Estimated by a model fitted to DFT

* cubic HfO2(111) on GeSb2Te4(0001): ML-predicted r²SCAN+rVV10 work of separation 0.35 J/m²
* P6/mmm NbAu2(10-10) on F-43m ZnSe(111)A: ML-predicted r²SCAN+rVV10 (remark: this method failed a lab check: work of separation) work of separation 2.14 J/m²
* TiIr3(100) on Sb2Se3(100): ML-predicted r²SCAN+rVV10 (remark: this method failed a lab check: work of separation) work of separation 2.66 J/m²
* Fm-3m LiH(100) on P31c Ge3N4(10-10): ML-predicted r²SCAN+rVV10 work of separation 1.59 J/m²
* Fm-3m InTe(110) on I41md NbAs(001): ML-predicted r²SCAN+rVV10 work of separation 2.48 J/m²
* SrMg(110) on RbYS2(10-14): ML-predicted r²SCAN+rVV10 (remark: this method failed a lab check: work of separation) work of separation 0.49 J/m²
* PtS(110) on InI(001): ML-predicted r²SCAN+rVV10 work of separation 1.15 J/m²
* Cs2S3(010) on BiI3(01-12): ML-predicted r²SCAN+rVV10 work of separation 0.46 J/m²
* Zr(0001) coating on AlPO4(10−12): ML-predicted r²SCAN+rVV10 (remark: this method failed a lab check: a work of adhesion's change between two substrates) work of separation 1.89 J/m²
* Pnnm PtGe2(010) on I4/mmm Ca4Sb2O(001): ML-predicted r²SCAN+rVV10 (remark: this method failed a lab check: work of separation) work of separation 0.94 J/m²
* Mg(0001) coating on Ni2B(101): ML-predicted r²SCAN+rVV10 (remark: this method has passed no lab check, and failed one on pairs that react) work of separation 2.95 J/m²
* Na(110) coating on LiTaO3(11−20): ML-predicted r²SCAN+rVV10 (remark: this method failed a lab check: a work of adhesion's change between two substrates) work of separation 0.99 J/m²
* TaB(010) on WSi2(101): ML-predicted r²SCAN+rVV10 work of separation 4.57 J/m²
* La(111) coating on CaWO4(001): ML-predicted r²SCAN+rVV10 (remark: this method failed a lab check: a work of adhesion's change between two substrates) work of separation 1.16 J/m²
* Nb3Te(100) on InP(100): ML-predicted r²SCAN+rVV10 (remark: this method failed a lab check: work of separation) work of separation 2.97 J/m²
* Lu2Ti2O7(100) on Sr2Ge(100): ML-predicted r²SCAN+rVV10 work of separation 1.06 J/m²